{"formula": "glassy Se74Si16S10", "xc": "ML-DFT-r2SCAN", "remark": "a learned potential made the glass", "static dielectric constant": 6.43}